Surrogate-model predictions

Within ML-predicted HSE06, Mo on In's site next to Nb on In's site in CuAu-I ordered InGaAs2 (space group P-4m2) (an ordered alloy) (remark: shallow levels aren't counted) is found to have a ε(+1/0) referenced to the valence band edge of 0.53 eV.
The 1NN complex of a single C atom replacing Ge with the Al-on-Ge substitution in rutile GeO2 (space group P42/mnm) was studied in estimated HSE06, where its binding energy (positive if they attract) (Al_Ge(0) + C_Ge(0) → Al_Ge–C_Ge(0)) equals 0.77 eV.
An extra Ni atom between lattice sites and an interstitial Cl atom on neighbouring sites in diamond cubic Si (space group Fd-3m) was studied in surrogate HSE06, where its binding energy (positive if they attract) (Fermi level at mid-gap) equals 0.27 eV.
Within surrogate HSE06, the nearest-neighbour pair of substitutional In on the Mg site and the Re-on-Mg substitution in MgO (space group Fm-3m) is found to have a binding energy when E_F lies at the conduction band's bottom of 0.76 eV.
Within ML-HSE06, a Sc_Zr substitution beside Ba in place of one Zr atom in monoclinic ZrO2 (space group P21/c) is found to have an energy gain upon Ba_Zr(-2) + Sc_Zr(-1) → Ba_Zr–Sc_Zr(-3) of -0.16 eV.
Within ML-predicted r2SCAN, the 0 state of Si-site Sc with an adjacent Si vacancy in 4H-SiC is found to have a hopping barrier for long-range diffusion of 4.97 eV.
The Ca interstitial carrying total charge +2 in GaSb (space group F-43m) (zinc-blende) was studied in ML-predicted HSE06, where its long-range migration barrier equals 1.29 eV.
Within estimated HSE06, a complex of a single W vacancy and Be occupying one W site at nearest-neighbour separation in 2H-WS2 (remark: shallow levels aren't counted) is found to have an energy of the -2/-3 transition above the valence band top of 1.24 eV.
Within surrogate HSE06, a nearest-neighbor pair of a vacancy on the Hf site and Mg at a Zr site in Hf0.5Zr0.5O2 in hafnia's polar orthorhombic form, with Hf and Zr in alternate (001) planes is found to have a E_B (neutral) of 1.5 eV.
Within estimated HSE06, the Ca_Al-Fe_Al pair in α-Al2O3 (remark: shallow levels aren't counted) is found to have a -1/-2 level relative to the VBM of 4.8 eV.
Within ML-estimated HSE06, the nearest-neighbour configuration of a single Sc interstitial and Ba substituting for Sc in C-type Sc2O3 is found to have an energy lowering upon pairing, Ba_Sc(0) + Sc_i(+3) → Ba_Sc–Sc_i(+3) of 0.51 eV.
Within ML-predicted HSE06, a nearest-neighbor pair of an O_i interstitial and As replacing a B atom in cubic BAs (space group F-43m) (remark: shallow levels aren't counted) is found to have a +1/0 thermodynamic level (from VBM) of 1.11 eV.
Within ML-estimated HSE06, the Mo interstitial [+2] in LaAlO3 (rhombohedral) is found to have a long-range migration barrier of 1.6 eV.
Within ML-HSE06, a single Na interstitial in the first coordination shell of one W atom in place of a host Cu atom in cuprite Cu2O (remark: shallow levels aren't counted) is found to have a position of the +2/+1 level above the VBM of 0.88 eV.
Hf_Be–V_Be pair, q = -2 in BeO (space group P63mc) (wurtzite) was studied in ML-r2SCAN, where its migration barrier equals 2.48 eV.
The Ca_Si substitutional defect paired with an extra Cu atom between lattice sites at nearest-neighbour distance in α-quartz SiO2 was studied in ML-estimated HSE06, where its binding energy when E_F lies at mid-gap equals 2.92 eV.